Estimates, from a fitted model

Columns: ML-estimated thermal conductivity [W/(m K)]; ML-estimated enthalpy of formation from the elements [eV/atom]; ML-estimated bulk modulus [GPa]; ML-estimated melting point [kelvins]
YSbTe 11.7, -1.27, 66, 1800
Er2AgCl7 0.70, -2.16, 27.0, 830
Sb0.16Pb0.84 12.6, -0.03, 39.6, 540
Nb2NiCl12 1.13, -1.33, 14.5, 610
SeF4 1.28, -1.68, 10.8, 250
DyBiO3 1.49, -2.53, 86, 1700
Sr4SmB3O10 1.43, -3.24, 83, 1800
Ba3Mo2N6 3.45, -0.87, 72, 1600
Ti2GaAs3 13.4, -0.74, 105, 1500
Ag9BiTe6 0.228, -0.14, 46.8, 980
BaAsCO4 1.78, -2.09, 38.8, 1100
Yb2Cr12As7 (P-6) 2.61, -0.40, 110, 1600
Ca2.74Gd1.26Bi3 1.68, -1.02, 42.4, 1600
Sr3GaP1.8Sb1.2 1.24, -1.06, 43.0, 1400
Hf3S3Ge4 20.1, -1.09, 137, 1800
Ga2SiSb (I-42d) 9.5, -0.08, 62, 750
Ag2V2PtO7 1.20, -1.51, 75, 1000
DyCu2P2 17.2, -0.80, 105, 1600
AgBiTeF2 0.56, -1.30, 52, 920
In4Hg3Te9 0.87, -0.32, 28.0, 940
Li2EuO2 5.3, -2.52, 81, 1700
NdZnAgSb2 1.39, -0.60, 58, 1300
Ag3NbS3.63Se0.37 0.67, -0.52, 28.1, 1100
KScTe2 1.91, -1.44, 31.9, 1400